Surrogate-model predictions for possibly hypothetical materials (not first-principles results).

| Formula | Theory | Remark | Electron barrier [eV] |
|---|---|---|---|
| film of Ta3Sb on Ge(110) | ML-r²SCAN with HSE06 band edges | this method failed a lab check | 0.6 |
| film of LaC2 on O-terminated diamond(110) | ML-r²SCAN with HSE06 band edges | this method failed a lab check | 3.1 |
| film of CaAu5 on c-BN(001) | ML-r²SCAN with HSE06 band edges | this method failed a lab check | 3.6 |
| film of HfGa2 on Si(110), with O segregated at the interface | ML-r²SCAN with HSE06 band edges | this method failed a lab check | 0.3 |